# Learned estimates of DFT results for materials that may not exist (not calculations)

| formula | space group | system | method | remark | result |
|---|---|---|---|---|---|
| In₀.₇₅Ga₀.₂₅As/In₀.₅Al₀.₅As₀.₇₅Sb₀.₂₅ heterojunction on InAs(001) | - | - | ML-HSE06 + SOC | this method failed a lab check | conduction band offset (In₀.₅Al₀.₅As₀.₇₅Sb₀.₂₅ relative to In₀.₇₅Ga₀.₂₅As) 0.67 eV |
| Rh3InNi2 | P4/mmm | (001) surface | ML-RPBE | - | energy of hydrogen adsorption with the revised Perdew–Burke–Ernzerhof (RPBE) functional -0.26 eV |
| MgCdSi2P4 | I-4 | In on Cd's site | an ML model of the study of a defect (r2SCAN, against HSE06's band edges) | further charges may be stable | defect formation energy E_f (E_F at midgap, most favorable chemical potentials) -0.15 eV |
| bilayer CaI2 | - | - | ML-r2SCAN+rVV10 | this method failed a lab check | separation work 0.163 J m-2 |
| GaAs₀.₆₈₇₅P₀.₃₁₂₅/In₀.₀₆₂₅Al₀.₉₃₇₅As₀.₅P₀.₅ heterojunction on GaAs(001) | - | - | ML-HSE06 + SOC | this method failed a lab check | valence band offset (GaAs₀.₆₈₇₅P₀.₃₁₂₅ relative to In₀.₀₆₂₅Al₀.₉₃₇₅As₀.₅P₀.₅) 0.63 eV |
| SrLa₂TeO₇ | No. 14 | strontium-site vacancy (V_Sr) | ML-r2SCAN with HSE06 band edges | further charges may be stable | trap level E_t − E_v (−1/0) 1.12 eV |
| P4₂/mnm Bi₂MgO₆(101) with a C2/c Ta₂O₅(100) overlayer | - | - | ML-r2SCAN+rVV10 | this method failed a lab check | interface separation energy 1.89 J m-2 |
| Y4AsAl2 | R-3m | - | ML-r2SCAN+rVV10 | - | plasma energy ħω_p 2.21 eV |
| BaBeP₂O₇ | No. 2 | iridium dopant on an oxygen site (Ir_O) | ML-r2SCAN with HSE06 band edges | further charges may be stable | trap level E_t − E_v (0/+1) 2.86 eV |
| NaFe(CO₃)(SeO₃) | No. 146 | - | ML-r2SCAN+U | - | CBM effective mass 19.7 mₑ |
| Sr₃Si₂B₈Au₆ | No. 71 | - | ML-DFT-PBEsol | - | room-temperature resistivity 35.1 μΩ cm |
| Fm-3m MgS(100) on P63/mmc CuAlO2(10-10) | - | - | ML-r2SCAN+rVV10 | this method failed a lab check | interface separation energy 0.55 J m-2 |
| C₁₀H₁₂N₂O₇ | No. 1 | - | ML-DFT-r2SCAN | - | electronic contribution to the dielectric constant from r2SCAN 2.67 |
| CaGa₂(SeO₃)₄ | No. 2 | - | ML-DFT-r2SCAN | - | electronic contribution to the dielectric constant from r2SCAN 3.40 |
| BaPb₂O₃ (0001) | No. 147 | - | ML-DFT-r2SCAN | - | surface energy 0.10 J m-2 |
| W₂MoSe₂S₄ | No. 187 | - | ML-r2SCAN+rVV10 | - | estimated electronic band gap 0.87 eV |
| Na₂CdGe | No. 164 | - | ML-DFT-r2SCAN | - | formation energy -0.16 eV atom⁻¹ |
| CoAl(110)/Pd₂Si(112̄1) interface | - | - | ML-r2SCAN+rVV10 | this method failed a lab check | work of interfacial separation per unit area 3.32 J m-2 |
| Ba₂Y₂O₅ | No. 12 | carbon in an interstitial position (Cᵢ) | an ML model of the study of a defect (r2SCAN, against HSE06's band edges) | further charges may be stable | defect formation energy E_f (E_F at midgap, most favorable chemical potentials) 3.30 eV |
| Zn(101̄0)/HfSe₂ monolayer contact | - | - | ML-r2SCAN+rVV10 | - | unrelaxed separation energy per unit area 0.43 J m-2 |
| Mn₃PoO₈ | No. 36 | - | ML-DFT-HSE06 | - | estimated electronic band gap 2.04 eV |
| RbBiCu₂Cl₆ | No. 148 | - | ML-r2SCAN+rVV10 | - | CBM effective mass 0.87 mₑ |
| amorphous As46Te43Se11 | - | - | ML-DFT-r2SCAN | a learned potential made the glass | static relative permittivity 21.8 |
| amorphous 41.9La₂O₃–38.7ZrO₂–11.3Bi₂O₃–8.1Sc₂O₃ (mol%) | - | - | ML-r2SCAN+rVV10 | a learned potential made the glass | density 6.27 g/cm3 |